# Estimates from a network trained on simulations for real and hypothetical materials (not simulated directly)

- Zn2SeS (space group P-4m2): ML-DFT-r2SCAN highest longitudinal piezoelectric constant e 0.05 C/m2
- Na3B7O12 (space group F-43c): ML-r2SCAN shifted to the HSE06 gap direct contribution to the absorption coefficient at 589 nm 0.0 per μm